ML estimates for materials that may not exist:

compound, symmetry, system, functional, migration barrier [eV]
orthorhombic CrNi5, #65, "Ni diffusion via vacancies, path: the easiest", ML-r²SCAN on a learned potential's paths, 1.13
orthorhombic Mg2CdSSe2, #36, "Se diffusing interstitially, path: the easiest", ML-HSE06 on a learned potential's paths, 0.49
tetragonal rubidium tetrachloroplatinate(II), #123, "Rb diffusion via vacancies, ion charge: 1, path: the easiest", ML-HSE06 on a learned potential's paths, 0.52
cubic Mo3Bi, #223, "Mo diffusion via vacancies, path: the easiest", ML-r²SCAN on a learned potential's paths, 1.61
La2Ce3N6, C2/m, "Ce migration by the vacancy mechanism, charge: 2, path: the easiest", ML-r²SCAN on a learned potential's paths, 2.19
monoclinic LaSc3Se6, #11, "Se diffusing interstitially, path: the easiest", ML-HSE06 on a learned potential's paths, 0.42
orthorhombic BeTa2O6, #62, "O diffusion via vacancies, ion charge: -2, path: the easiest", ML-HSE06 on a learned potential's paths, 1.14
orthorhombic antimony arsenide, #55, "As diffusing interstitially, path: the easiest", ML-r²SCAN on a learned potential's paths, 0.26